crystal; space group; theory; result
monoclinic Rb2 S6 Sc2 Zr1; C2/m, No. 12; ML-r2SCAN+rVV10; hole effective mass 0.7 mₑ
hexagonal Co1 Mo1 Te4; P6_3/mmc, No. 194; ML-r2SCAN; resistivity ρ at 300 K 145 μΩ·cm